# Surrogate-model predictions

Within ML-DFT (r2SCAN), Rh₁₃Ta₃ (Amm2) is found to have a formation energy per atom including spin-orbit coupling of -0.45 eV atom⁻¹. Within ML-r2SCAN+rVV10, CaSnO₃(001) (Pnma) covered by YNiSb(100) (F-43m) is found to have a shortest film–substrate distance of 1.87 angstrom.